Estimated by a model fitted to DFT

I4/mcm Zr2Ni(110) on Pm-3m TbHg(100) by surrogate r2SCAN+rVV10 -> ideal work of separation 3.12 J/m^2